Estimated by a model fitted to DFT

Within ML-r2SCAN+rVV10, the interface between Cd (0001) and FeB-type TiSi (210) (remark: this method has passed no lab check, and failed one on pairs that react) is found to have an interfacial work of separation of 1.39 J m-2. Within ML-r2SCAN+rVV10, FeSn (20-21) on PdCoO2 (01-12) is found to have an interfacial work of separation of 1.93 J m-2. Within ML-r2SCAN+rVV10, ZrS3 (001) on BaF2 (110) is found to have an interfacial work of separation of 0.27 J m-2. ScSb (100) on Cu3Al (001) was studied in ML-r2SCAN+rVV10, where its interfacial work of separation equals 1.79 J m-2. Within ML-r2SCAN+rVV10, CoSi2 (111) on Ru (0001) is found to have an interfacial work of separation of 4.41 J m-2. GaSb (100) on Mg2Si (110) was studied in ML-r2SCAN+rVV10, where its interfacial work of separation equals 0.98 J m-2. KMgF3 (100) on AlP (110) was studied in ML-r2SCAN+rVV10, where its interfacial work of separation equals 0.69 J m-2. Within ML-r2SCAN+rVV10, Nb2C (100) on Ru5Si3 (100) is found to have an interfacial work of separation of 4.92 J m-2. Within ML-r2SCAN+rVV10, NbSb2 (001) on NaCl (100) (remark: this method failed a lab check: work of separation) is found to have an interfacial work of separation of 0.56 J m-2. B13C2 (01-12) on K2O (110) was studied in ML-r2SCAN+rVV10 (remark: this method failed a lab check: work of separation), where its interfacial work of separation equals 1.48 J m-2. Within ML-r2SCAN+rVV10, the interface between Pt (001) and TaN (001) (rock salt type) (remark: this method has passed no lab check, and failed one on pairs that react) is found to have an interfacial work of separation of 4.51 J m-2. Within ML-r2SCAN+rVV10, Bi2SiO5 (100) on YCuS2 (100) is found to have an interfacial work of separation of 1.2 J m-2. Within ML-r2SCAN+rVV10, Cs (100) on Cu2GeTe3 (010) is found to have an interfacial work of separation of 1.36 J m-2. Within ML-r2SCAN+rVV10, Ti5Si4 (100) on Fe (110) is found to have an interfacial work of separation of 4.12 J m-2. Within ML-r2SCAN+rVV10, LuIr2 (110) on LiO (11-20) (remark: this method failed a lab check: work of separation) is found to have an interfacial work of separation of 3.88 J m-2. NdScO3 (100) on SnO (001) was studied in ML-r2SCAN+rVV10, where its interfacial work of separation equals 0.48 J m-2. Within ML-r2SCAN+rVV10, LiGa (100) on TiO (201) is found to have an interfacial work of separation of 1.97 J m-2. SnSe2 (0001) on CsO (010) was studied in ML-r2SCAN+rVV10, where its interfacial work of separation equals 0.47 J m-2. Within ML-r2SCAN+rVV10, cubic ZnS (110) on BaMg2As2 (0001) is found to have an interfacial work of separation of 0.8 J m-2. Pa (110) on CoSi2 (110) was studied in ML-r2SCAN+rVV10, where its interfacial work of separation equals 3.97 J m-2. Hf (10-11) on Mo2N (001) was studied in ML-r2SCAN+rVV10, where its interfacial work of separation equals 4.53 J m-2. Within ML-r2SCAN+rVV10, LaTe (100) on Ca3PN (100) (remark: this method failed a lab check: work of separation) is found to have an interfacial work of separation of 1.36 J m-2. ZrRu (110) on ScPt (110) was studied in ML-r2SCAN+rVV10, where its interfacial work of separation equals 3.94 J m-2. the interface between La (111) and BaO-terminated cubic perovskite-type BaSnO3 (001) was studied in ML-r2SCAN+rVV10 (remark: this method failed a lab check: a work of adhesion's change between two substrates), where its interfacial work of separation equals 1.21 J m-2.